Estimates for ideal, clean interfaces

## P4_2/n Zr3Ge(100)/Fd-3m ScNi2(100) interface
estimated r2SCAN+rVV10 results
work of separation: 3.47 J m-2

## Fm-3m CoSi2(110)/Fm-3m AcH2(111) interface
estimated r2SCAN+rVV10 results
work of separation: 2.22 J m-2

## Fm-3m ZrC(100) on Immm Nb3B4(001)
estimated r2SCAN+rVV10 results
work of separation: 3.3 J m-2

## Im-3m Na(100)/I4/m CsAgO(110) interface
estimated r2SCAN+rVV10 results
remark: this method failed a lab check: work of separation
work of separation: 0.48 J m-2

## Fm-3m PtSn2(110)/I4/mmm In(110) interface
estimated r2SCAN+rVV10 results
work of separation: 1.2 J m-2

## Pmn2_1 Cu2CdSiSe4(010)/Pnma YF3(101) interface
estimated r2SCAN+rVV10 results
work of separation: 0.34 J m-2

## Re(0001) on top of MgF2(110)
estimated r2SCAN+rVV10 results
remark: this method failed a lab check: a work of adhesion's change between two substrates
work of separation: 0.67 J m-2

## Fm-3m LaBi(100)/Pm-3m Ca3BiN(110) interface
estimated r2SCAN+rVV10 results
remark: this method failed a lab check: work of separation
work of separation: 0.62 J m-2

## R-3m Sb(01-15) on P63/mmc Co(0001)
estimated r2SCAN+rVV10 results
work of separation: 2.02 J m-2

## Fm-3m Cu(100)/Pbcn CaNb2O6(010) interface
estimated r2SCAN+rVV10 results
remark: this method failed a lab check: work of separation
work of separation: 1.01 J m-2

## Pnma Co2Si(001)/Pm-3m Sr3SnO(100) interface
estimated r2SCAN+rVV10 results
work of separation: 2.11 J m-2

## I4/mmm Na2HgO2(001) on R-3c NaNO3(10-11)
estimated r2SCAN+rVV10 results
work of separation: 0.29 J m-2